Properties predicted by machine learning for real and hypothetical materials (not simulated directly)

With ML-DFT (r2SCAN), we obtain for the (110) surface of Sr2BaInN3 (P4/mmm) an ionization energy of 3.00 eV.
With ML-r2SCAN+rVV10, we obtain for La2AgGaSe5 (Cmc21) an effective hole mass of 1.02 m0.
Calculations on MgCu2Si (P-3m1) with ML-DFT (r2SCAN) yield a bulk resistivity at room temperature of 9.6 micro-ohm cm.
With ML-DFT (r2SCAN), we obtain for the ScZn/aluminum arsenide (110) interface an interfacial energy of -0.24 J/m2.
With ML-r2SCAN+U, we obtain for SrCr₂Fe₂O₇ (P1) a predicted band gap of 1.71 eV.
With ML-DFT (r2SCAN), we obtain for YSiO₄Br (P1̄) an effective hole mass of 1.85 m0.
With ML-r2SCAN+D4, we obtain for AgAlGeSe4 (I-4) a modulus of rigidity (G) of 17.9 GPa.
With ML-r2SCAN+D3, we obtain for amorphous Se₅₈Sb₄₂ (remark: a learned potential made the glass) a predicted gap without tail states of 1.39 eV.
Calculations on Ag₃₂TiZr₇Te₃₂ (I4̄2m) with ML-HSEsol yield a predicted band gap of 1.54 eV.
Calculations on HfCO₄ (I4₁/amd) with ML-r2SCAN and r2SCAN+rVV10 yield a high-frequency dielectric constant ε∞ of 3.78.
With ML-r2SCAN+rVV10, we obtain for amorphous S₅₁Sn₂₅Ge₂₄ (remark: a learned potential made the glass) a modulus of elasticity of 29.4 GPa.
With ML-r2SCAN+rVV10, we obtain for P4/mmm NbIr(100) on I4/mmm Bi2O2Se(103) (remark: this method failed a lab check) a work of separation (WoS) of 2.76 J/m2.